ML-r2SCAN+rVV10 gives amorphous Co67Al30La3 oxide (remark: a learned potential made the glass) a ρ of 4.85 g/cm^3. ML-r2SCAN with HSE06 band edges gives substitutional In on the Zn site in orthorhombic Mg2ZnO3 [Cmc21] (remark: further charges may be stable) a trap level Et − Ev (0/1+) of 4.08 eV. ML-r2SCAN+rVV10 with HSE06 band edges gives Cu(001)/Li2SiO3(100) an electron Schottky barrier of 3.16 eV. ML-r2SCAN+U gives the (110) surface of BaCrF5 [P212121] (from the bulk band edges) an ionization potential of 7.10 eV. ML-hybrid DFT (HSE06) predicts that monoclinic CaCo4S8 [Cm] has a high-frequency dielectric constant of 11.5. ML-DFT (r2SCAN) predicts that triclinic Ca4Y2In3S12 [P-1] has a hole effective mass of 3.5 m_e. an ML model of the study of adsorption in HSE06+D4 (starting from r2SCAN's structures) gives the (110) facet of tetragonal Mg6ZnCoO8 [P4/mmm] a H adsorption energy (HSE06+D4) of 0.64 eV. ML-DFT (r2SCAN) predicts that RbHg4Ga5Se6S6 [P1] has a clamped-ion permittivity ε∞ computed with the r2SCAN functional of 6.49.